However they are worded, all statements below give machine-learned estimates of the named method's results, not calculations or measurements. Some random noise has been added.

With estimated r²SCAN, the relaxed separation energy per unit area for a layer of W(110) on a substrate of B-terminated Mo2B(001) (CuAl2 structure) with 13.1 atoms/nm² of Zr sandwiched between them (remark: not checked against measurements) is 4.31 J m-2.
Estimated r²SCAN+rVV10 puts the relaxed separation work (lower of the values for leaving the impurity on the film or on the substrate) for Y2SiO5(-111) (X2 oxyorthosilicate structure) covered first with 0.56 ML of C and then with Co(0001) (remark: this method failed a lab check: a work of adhesion's change between two substrates) at about 1.0 J m-2.
Question: For a layer of Pt(001) on a substrate of NaTaO3(120) (orthorhombic perovskite structure) with H at a dose of 6.2e14 cm^-2 sandwiched between them (remark: this method failed a lab check: a work of adhesion's change between two substrates), what is the work of separation in estimated r²SCAN+rVV10? Answer: about 0.8 J m-2.
For a system consisting of Ru(0001) deposited over C at a dose of 1.1e15 cm^-2 on MoN(10-10) (δ-MoN structure) (remark: this method has passed no lab check, and failed one on pairs that react), the estimated r²SCAN+rVV10 separation energy per unit area (after relaxation, impurity kept on the side that minimizes the energy) is 3.23 J m-2.
The table lists the estimated r²SCAN relaxed separation work (lower of the values for leaving the impurity on the film or on the substrate) for Ru(0001) on PbO(001) (litharge structure) with 13.7 S atoms per square nanometre between them (remark: not checked against measurements) as 0.2 J m-2.
With estimated r²SCAN, the interfacial work of separation (both surfaces relaxed, impurity retained by the one that binds it more strongly) for an interface holding 1.1e15 atoms/cm² of B between Ru(0001) and SnO2(110) (rutile structure) (remark: not checked against measurements) is about 2.27 J m-2.
For Sn(100) in contact with Pd2Si(11-21) (Fe2P structure) across an interface containing O at 0.67 monolayer coverage (remark: not checked against measurements), the work of adhesion (energy per area to part the interface into relaxed surfaces, leaving the impurity where the energy is lower) at the estimated r²SCAN level of theory is about 1.3 J m-2.
For N-terminated Ta2N(-12-11) (ε-Fe2N structure) coated with Ni(111), with S at a dose of 4.9e14 cm^-2 at the boundary (remark: not checked against measurements), the relaxed interfacial work of separation at the estimated r²SCAN level of theory is 1.71 J m-2.
With estimated r²SCAN, the relaxed separation work for CuPd(110) on SiO2(111) (α-cristobalite structure) with 10.5 atoms of O per square nanometre trapped beneath the film (remark: not checked against measurements) is 0.3 J m-2.
Property: relaxed work of separation (impurity left on the energetically preferred surface); system: RuB2(110) (ruthenium diboride structure) coated with Ir(001), with 8.0 H atoms per square nanometre at the boundary (remark: this method has passed no lab check, and failed one on pairs that react); estimated r²SCAN+rVV10 value: 3.69 J m-2.
The predicted work of separation for the Cr(110)/Pd2Si(11-21) (Fe2P structure) stack with S at 6.6 atoms per nm² between the layers (remark: not checked against measurements), using estimated r²SCAN, is 0.74 J m-2.
This section concerns the Re(0001)/Pb-terminated PbTiO3(100) (tetragonal perovskite structure) interface with 1.3e15 Mn atoms per square centimetre (remark: this method failed a lab check: a work of adhesion's change between two substrates), whose work of adhesion (energy per area to part the interface into relaxed surfaces, leaving the impurity where the energy is lower) in estimated r²SCAN+rVV10 is 2.4 J m-2.
For the interface between TiN(001) and HfC(001) (rock salt structure) containing O at a dose of 7.0e14 cm^-2 (remark: this method has passed no lab check, and failed one on pairs that react), we find the estimated r²SCAN+rVV10 relaxed work of separation (impurity left on the energetically preferred surface) to be 1.36 J m-2.
The estimated r²SCAN prediction for the impurity-modified work of separation of Pd(111) in contact with HfO2(111) (baddeleyite structure) across an interface containing 4.1e14 Mg atoms per square centimetre (remark: not checked against measurements) is 1.0 J m-2.
With exchange and correlation described by estimated r²SCAN, the work of separation (relaxed, with the impurity staying on whichever surface gives the lower energy) for a film of Bi(0001) on TaN(10-10) (tungsten carbide structure) with H at a coverage of 1.67 ML at the interface (remark: not checked against measurements) is 0.0 J m-2.
